# Surrogate-model predictions for real and hypothetical materials (not first-principles results)

tetragonal Sr2Ag3AuGa4 (P-4m2, no. 115) | ML-r2SCAN meta-GGA | shear modulus 20.6 GPa